At the ML-r2SCAN+rVV10, quasi-harmonic to first order level, AlIn4Te3As3S9 (R-3) shows a direction-averaged linear expansion coefficient αL(300 K) computed with the r2SCAN functional of 10.9 ppm/°C.

At the ML-r²SCAN level, BHf3Ti2 (I4/mmm) shows a plasma frequency of 2.79 eV.